Q: What does ML-r²SCAN give for Y2HfSnW3O15 [P2_1/m, #11]?
A: The cohesion energy is 6.66 eV per atom.

Task: estimate the ML-r2SCAN+rVV10 result for Ga7P5Se3 [R3m, #160].
Answer: cohesion energy 3.70 eV per atom

Task: estimate the ML-r²SCAN result for Hf3NbAl2Cu3Ir3 [F-43m, #216].
Answer: cohesion energy 6.15 eV per atom

Task: estimate the ML-r²SCAN result for the iron molybdenum germanide Fe2MoGe [Fm-3m, #225].
Answer: cohesion energy 4.58 eV per atom

Q: What does ML-r²SCAN give for Ca2Al4Ga2Ni2Ag [P3m1, #156]?
A: The cohesion energy is 3.72 eV per atom.

Task: estimate the ML-r²SCAN result for the magnesium zinc silicide Mg2Zn3Si4 [P2_1/c, #14].
Answer: cohesion energy 2.90 eV per atom

Task: estimate the ML-r²SCAN result for BaZn2Cu3SnAs [Cmcm, #63].
Answer: cohesion energy 3.14 eV per atom

Q: What does ML-r²SCAN give for the molybdenum manganese arsenide MoMnAs2 [Pmn2_1, #31]?
A: The cohesion energy is 4.03 eV per atom.

Task: estimate the ML-r²SCAN result for Nb3Pt5 intermetallic [P4/mmm, #123].
Answer: cohesion energy 6.66 eV per atom

Q: What does ML-r2SCAN+rVV10 give for Pb3Sn intermetallic [P-4m2, #115]?
A: The cohesion energy is 2.95 eV per atom.

Q: What does ML-r²SCAN give for the aluminum indium gallium silicide AlIn3Ga3Si [Pm, #6]?
A: The cohesion energy is 2.90 eV per atom.

Q: What does ML-r²SCAN give for SnAgAsS3 [P2_13, #198]?
A: The cohesion energy is 3.20 eV per atom.

Task: estimate the ML-r²SCAN result for the strontium platinum hafnium oxide Sr2PtHfO6 [Fm-3m, #225].
Answer: cohesion energy 5.96 eV per atom

Task: estimate the ML-r²SCAN result for niobium(V) oxide [Pnma, #62].
Answer: cohesion energy 6.70 eV per atom

Q: What does ML-r²SCAN give for Mn4As3Te [Cmmm, #65]?
A: The cohesion energy is 3.42 eV per atom.

Q: What does ML-r²SCAN give for Ba6Zr9V6Pt4Rh5 [P-6m2, #187]?
A: The cohesion energy is 5.23 eV per atom.

Task: estimate the ML-r²SCAN result for the scandium hafnium platinum germanide ScHfPt2Ge4 [Amm2, #38].
Answer: cohesion energy 5.35 eV per atom

Task: estimate the ML-r²SCAN result for CoCr4Si [P-6m2].
Answer: cohesion energy 3.83 eV per atom

Task: estimate the ML-r²SCAN result for Co3RuB5 [Cm].
Answer: cohesion energy 5.87 eV per atom

Task: estimate the ML-r²SCAN result for TbAsS [P21/m].
Answer: cohesion energy 5.11 eV per atom

Q: What does ML-r²SCAN give for Sc6Al2Si2Pd [P-1, #2]?
A: The cohesion energy is 4.70 eV per atom.

Task: estimate the ML-r2SCAN+rVV10 result for NaTlCl6 [P-31c].
Answer: cohesion energy 2.45 eV per atom

Task: estimate the ML-r2SCAN+rVV10 result for Ta3Mg5 intermetallic [P321, #150].
Answer: cohesion energy 4.10 eV per atom

Task: estimate the ML-r²SCAN result for Rh2Fe3Ga intermetallic [R-3m, #166].
Answer: cohesion energy 4.86 eV per atom